Estimates for ideal, clean interfaces

Crystal & Method & Remark & Work of separation [J/m²] \\
\hline
TiRu(110)/HfS2(0001) interface & ML-r²SCAN+rVV10 & this method failed a lab check: work of separation & 2 \\
P63/mmc K3P(10-10) on P42/mnm MnF2(100) & ML-r²SCAN+rVV10 & - & 0.9 \\
ScSi(010)/FeAl3Si2(001) interface & ML-r²SCAN+rVV10 & - & 2.3 \\
YCo5(10-10)/tetragonal MoO2(001) interface & ML-r²SCAN+rVV10 & - & 2.7 \\
P4mm BaTiO3(110) on Pnma Nd2S3(101) & ML-r²SCAN+rVV10 & - & 0.9 \\
RuGa2(001)/NiF2(101) interface & ML-r²SCAN+rVV10 & - & 1.1 \\
Y2C(0001)/BaSnF6(11-20) interface & ML-r²SCAN+rVV10 & this method failed a lab check: work of separation & 4.1 \\
BaNbO3(100)/Pt3Ge(101) interface & ML-r²SCAN+rVV10 & - & 2.6 \\
Os(10-10)/LiRhO2(10-14) interface & ML-r²SCAN+rVV10 & this method failed a lab check: work of separation & 2.7 \\
NiGe(101)/Bi2SiO5(110) interface & ML-r²SCAN+rVV10 & this method failed a lab check: work of separation & 1.2 \\
PaAs2(001)/In(001) interface & ML-r²SCAN+rVV10 & - & 0.8 \\
Co2Si(001)/CoGe(100) interface & ML-r²SCAN+rVV10 & - & 4.7 \\
TiAl3(101)/Mg(0001) interface & ML-r²SCAN+rVV10 & - & 2 \\
NdHg(110)/CaTiO3(100) interface & ML-r²SCAN+rVV10 & this method failed a lab check: work of separation & 1.9 \\
La2O2Te(102)/CaZn2As2(10-11) interface & ML-r²SCAN+rVV10 & - & 0.6 \\
CuCrO2(1-102)/CaZrO3(100) interface & ML-r²SCAN+rVV10 & - & 1.2 \\
P-3m1 Sb2Te(0001) on Fm-3m Mg2Si(111) & ML-r²SCAN+rVV10 & this method failed a lab check: work of separation & 0.7 \\
rock salt-type KCl(001)/AgMg(110) interface & ML-r²SCAN+rVV10 & this method failed a lab check: a work of adhesion's change between two substrates & 0.3 \\
Nb(100)/La2Sn2O7(100) interface & ML-r²SCAN+rVV10 & this method failed a lab check: work of separation & 3 \\
fluorite-type PbF2(110)/AgMg(110) interface & ML-r²SCAN+rVV10 & this method failed a lab check: a work of adhesion's change between two substrates & 0.8 \\
NbAu2(11-20)/SmRh(110) interface & ML-r²SCAN+rVV10 & - & 3.3 \\
Dy(0001)/WSe2(0001) interface & ML-r²SCAN+rVV10 & this method failed a lab check: work of separation & 1.2 \\
Ra(100)/AlNbO4(001) interface & ML-r²SCAN+rVV10 & this method failed a lab check: work of separation & 0.6 \\
PtCoO2(0001)/BaCu2O2(101) interface & ML-r²SCAN+rVV10 & this method failed a lab check: work of separation & 1.8 \\